Estimates, from a fitted model

Columns: ML-estimated average atomic volume [Å³/atom]; ML-estimated energy of formation [eV/atom]
FeO10P2RbU is 14.5, -2.67
AgBaO7U is 16.3, -2.18
monoclinic AgH3Np6O2 [P21/c, #14] is 16.5, -1.01
Np3Pt4 is 21, -0.90
K2UV2Si3O15 is 14.9, -2.86
InIr3PaTl2Tm2 is 21, -0.66